A fitted model's guesses for materials that may not exist.

Q: What does ML-r2SCAN+D3 give for amorphous germanium-silicon-tellurium-sulfur (11 at.% Ge, 14 at.% Si, 19 at.% Te and 56 at.% S) (remark: a learned potential made the glass)?
A: The E$_{form}$ is -0.32 eV atom⁻¹.

Task: estimate the ML-r2SCAN+D3 result for amorphous As36Ge17S35Te12 (remark: a learned potential made the glass).
Answer: E$_{form}$ -0.05 eV atom⁻¹

Q: What does ML-r2SCAN+D3 give for amorphous germanium-antimony-selenium-sulfur (13 at.% Ge, 17 at.% Sb, 46 at.% Se and 24 at.% S) (remark: a learned potential made the glass)?
A: The E$_{form}$ is -0.16 eV atom⁻¹.

Q: What does ML-r2SCAN+D3 give for amorphous As28Si9S6O57 (remark: a learned potential made the glass)?
A: The E$_{form}$ is -1.70 eV atom⁻¹.